Within ML-HSE06, an O_{As} center in Hg3Cu6As4S12 in R3 (remark: further charges may be stable) is found to have a (1+/0) level's depth below the conduction band minimum of 0.81 eV.
BaAc8MgNi2S8 in P4/m was studied in ML-r2SCAN, where its 33 component of the elastic stiffness tensor in Voigt notation equals 114 GPa.
Sc2Pd2Rh3B4 in Fmmm was studied in ML-r2SCAN, where its 12 component of the elastic stiffness tensor in Voigt notation equals 130 GPa.
Within ML-r2SCAN, WSc2O6 in P321 is found to have a maximum longitudinal piezoelectric coefficient d_33* of 2.2 pC/N.
MgAg2SiS4 (001) in I-4 was studied in ML-r2SCAN, where its energy of filled surface states above the top of the valence band equals 0.477 eV.
Within ML-r2SCAN, MgSbO3 in R3 is found to have an energy separation between the two highest valence bands of 1.774 eV.
Within ML-PBEsol, ScHf2Co3 in P4/mmm is found to have a μ_0M of 0.243 T.
Ag4Mg6Y in P-6m2 was studied in ML-r2SCAN, where its reflectance at 650 nm equals 70.4 %.
Within ML-r2SCAN, BaAl2SiO6 in Cmc21 is found to have an elastic anisotropy (universal index) of 1.26.
Within ML-r2SCAN, Li2SiSe3 in Imm2 is found to have a highest thickness-shear piezoelectric coupling K² of 2.9 %.
Within ML-r2SCAN, ScLa2 in P-3m1 is found to have a lowest bulk plasmon energy of 10.3 eV.
CuAlZr6ErAs4 in Pmmm was studied in ML-r2SCAN, where its longitudinal elastic wave velocity (v_l) equals 5.40 km s⁻¹.